Rough figures, taken from calculations and perturbed at random

With approximate HSE06, we obtain for a vacancy left by a missing As atom directly beside an extra H atom between lattice sites in cubic BAs (space group F-43m) (remark: v_As–H_i(-1) can rearrange into a lower defect; v_As–H_i can rearrange into a lower defect; v_As(-1) can rearrange into a lower defect) a Fermi-level-dependent binding energy at the conduction band's bottom of 3.11 eV.
Calculations on a single F interstitial and the B_Ga substitutional defect side by side in wurtzite GaN with approximate HSE06 (remark: B_Ga–F_i can rearrange into a lower defect; F_i can rearrange into a lower defect) yield a binding energy, neutral complex from neutral partners of 1.78 eV.
With approximate HSE06, we obtain for the nearest-neighbour configuration of Hf at a site normally held by Al and substitutional Ge on the Al site in w-AlN a binding energy (attraction positive) for Ge_Al(-1) + Hf_Al(+1) → Ge_Al–Hf_Al(0) of 0.82 eV.
With approximate HSE06, we obtain for the first-neighbour pair formed by the H interstitial and C on the O sublattice in HfO2 (space group Pca21) (remark: the host may rearrange around C_O–H_i(+7); C_O–H_i(+7) may not be converged; C_O–H_i(+5) may not be converged) a +7/+5 level below the conduction band minimum of 4.42 eV.
With approximate HSE06, we obtain for the N_O-V_O complex in HfZrO4 (space group Pc) (an ordered alloy) (remark: the host may rearrange around N_O–v_O(+7); N_O–v_O(+7) may not be converged; N_O–v_O(+5) may not be converged; a level of N_O–v_O may be missing) a location of ε(+7/+5) above the valence band edge of 1.37 eV.
With approximate HSE06, we obtain for a nearest-neighbor pair of a vacant nitrogen site and a boron atom occupying a nitrogen site in hexagonal BN a pair binding energy (B_N(0) + v_N(+1) → B_N–v_N(+1)) of 1.29 eV.
With approximate HSE06, we obtain for a V_O vacancy next to a H_i interstitial in HfSiO4 (space group I41/amd) (remark: the atom fills the vacancy) a binding energy (positive if they attract) (Fermi level at mid-gap) of 2.02 eV.
Calculations on migration of interstitial ruthenium in SrTiO3 (space group I4/mcm) (tetragonal, charge +1, unpaired electrons: 1) with approximate r2SCAN (remark: The search reached its limit of time before it had tried every likely hop, so a lower path is likelier than usual; The lowest form's or the saddle's largest moves, in the smaller cell and then in HSE06, add up to over 0.8 Å, so HSE06's value is less sure) yield a migration enthalpy (in all three dimensions) of 1.41 eV.
With approximate r2SCAN, we obtain for Zn substituting Ni and migrating via a Ni vacancy in Ni (space group Fm-3m) (fcc) a kinetic barrier to long-range diffusion (in all three dimensions) of 1.68 eV.
With approximate HSE06, we obtain for Ti substituting for Si paired with a single O interstitial at nearest-neighbour distance in 4H-SiC a binding energy of the complex formed via Ti_Si(0) + O_i(+1) → Ti_Si–O_i(+1) of 0.73 eV.
With approximate HSE06, we obtain for Ti substituting for Ga next to one S atom in place of a host O atom in beta-Ga2O3 (space group C2/m) (remark: S_O–Ti_Ga(+5) may not be converged) a (+5/+3) level measured from the valence band maximum of 0.83 eV.
With approximate HSE06, we obtain for a nearest-neighbor pair of a Cu atom occupying a Zn site and Al at a Zn site in wurtzite ZnO (space group P63mc) a +1/0 thermodynamic level (from VBM) of 2.28 eV.
With approximate HSE06, we obtain for the nearest-neighbour configuration of Hf on the Si sublattice and C occupying one O site in α-quartz SiO2 (space group P3221) (remark: C_O–Hf_Si(-1) has rearranged away from the named sites) a complex binding energy for total charge -1 of 0.73 eV.
Calculations on Ar interstitial in the 0 charge state in Si (diamond-cubic) with approximate r2SCAN yield a migration enthalpy (in all three dimensions) of 0.84 eV.
Calculations on Al on Sc's site next to a vacancy of O in cubic Sc2O3 (space group Ia-3) with approximate HSE06 yield a thermodynamic charge transition level (+1/0) from the valence band of 4.37 eV.
With approximate HSE06, we obtain for Al substituting for Y with N substituting for O as its nearest neighbour in bixbyite Y2O3 a binding energy (positive if they attract) (Al_Y(0) + N_O(0) → Al_Y–N_O(0)) of 1.15 eV.